Estimated by a model fitted to DFT

| Formula | System | Method | Remark | Transition level above valence band (-1/-2) [eV] |
|---|---|---|---|---|
| polar orthorhombic HfO2 | W at a Hf site paired with an O_i interstitial | estimated HSE06 | shallow levels aren't counted | 3.98 |